| Crystal | Space group | Case | Theory | Remark | Result |
|---|---|---|---|---|---|
| Li3CuNb4O12 | #5 | - | ML-HSE06 | - | predicted fundamental gap including spin–orbit effects 2.32 eV |
| RbGdGeS4 | #4 | at T = 300 K | ML-r²SCAN+rVV10 | - | lattice thermal conductivity κl in the c direction 0.58 W/m-K |
| PtCd2In2Bi2 | #12 | - | ML-r²SCAN+rVV10 | - | Poisson ratio 0.366 |
| K2Li8NbCuO8 | #4 | - | ML-r²SCAN + spin-orbit coupling | - | valence-band linear Rashba/Dresselhaus spin-splitting coefficient 0.0723 eV Å |
| CaCo2Zn9 | P6/mmm | - | ML-r²SCAN | - | volume per atom 15.2 A^3/atom |
| Zr2Co2SnTe | #115 | - | ML-r²SCAN+rVV10 | - | net magnetic moment μ 0.000 μ_B/atom |
| Ba3Dy6V2Pd3O20 | #167 | - | ML-HSE06 | 4f levels left out | predicted minimum direct band gap 2.97 eV |
| C13H15LiN3O5 | Pc | - | ML-r²SCAN+rVV10 | - | Pugh's ductility index (B/G) 2.36 |
| Pd3Se2 | R32 | - | ML-r²SCAN | - | phonon cutoff frequency 220 cm-1 |
| Hf4InAsC2 | #187 | - | ML-r²SCAN | - | ρ·λ 17.3 ×10⁻¹⁶ Ω m² |
| Rb4Cd2PbGe | Amm2 | - | ML-r²SCAN + spin-orbit coupling | - | spin-splitting energy ΔE (CB) 6.3 meV |
| Ca2AgSn2 | #12 | - | ML-r²SCAN | - | C11 85 GPa |
| La8CdFe3Pd12 | #10 | - | ML-r²SCAN | - | C11 121 GPa |
| YTiNi | #129 | - | ML-r²SCAN | - | absorptive part ε2 of the interband dielectric function averaged from 800 to 2500 nm 21.0 |
| Ga2GeMg | #166 | - | ML-r²SCAN | - | interband ε2 at 0.5 eV 33.5 |
| RbCa2I5 | #140 | - | ML-r²SCAN+rVV10 | - | predicted spin-orbit-corrected direct band-gap energy 3.61 eV |
| BaCo2V2O8 (barium cobalt vanadate) | #142 | - | ML-r²SCAN+U | - | vibrational free energy at 200 K 56.2 meV/atom |
| BaCa(SO4)2 | C2/m | - | ML-r²SCAN+U | - | longitudinal elastic wave velocity (vl) 4.79 km s⁻¹ |
| C10Br10F2S2 | P-1 | - | ML-r²SCAN+rVV10 | - | C66 7.5 GPa |
| SiGe6Se8 | P31m | - | ML-r²SCAN+rVV10 shifted to the HSE06 gap | - | lowest photon energy with direct absorption coefficient α_dir ≥ 10 μm⁻¹ 1.92 eV |
| Sr2MgSn | #225 | - | ML-r²SCAN | - | transverse acoustic velocity 2.31 km s⁻¹ |
| YAu5Al2 | Immm | - | ML-r²SCAN | - | lowest principal unscreened plasma frequency 4.69 eV |
| Sb2O(SO4)2 | #92 | - | ML-r²SCAN shifted to the HSE06 gap | - | maximum theoretical PV efficiency for a 0.5-micrometer-thick absorber (direct absorption only) 0.0 % |
| Al3Sc(111) deposited on Ru-terminated caesium chloride-structured RuSi(111) | - | - | ML-r²SCAN+rVV10 | - | interfacial distance 1.86 Å |